orthorhombic Ga5Zn3 (Cmcm, #63) by ML-r2SCAN, quasi-harmonic to first order -> average linear CTE at 300 K (r2SCAN) 24 10⁻⁶/K
monoclinic BiFeO4 (010) surface (P2/c, #13) by ML-DFT (r2SCAN) -> hydrogen adsorption energy calculated with the r²SCAN functional -2.3 eV
monoclinic CrNb2Se4 (C2/m, #12), chromium–niobium anti-site defect pair, charge: 0 by ML-r2SCAN+rVV10 -> ΔE for site exchange of a nearby atom pair 1.1 eV
trigonal Al3Ca3O14SbTi2 (P321, #150), aluminum–titanium anti-site defect pair, charge: 0 by ML-DFT (r2SCAN) -> ΔE for site exchange of a nearby atom pair 0.6 eV
hexagonal As3CaHgLi (P6_3/m, #176) by ML-DFT (r2SCAN) -> conduction-band effective mass 0.27 m₀
cubic TiN(100) grown on monoclinic As2Te3(100) by ML-r2SCAN+rVV10 (remark: this method failed a lab check) -> work of separation 0.7 J/m^2
rhombohedral Ge3Sc8SeTe4 (R-3m, #166) by ML-DFT (r2SCAN) -> unscreened plasma frequency 3.1 eV
monoclinic La2O6Te (P2_1, #4) by ML-DFT (r2SCAN) -> average linear thermal expansivity at T = 300 K 7 10⁻⁶/K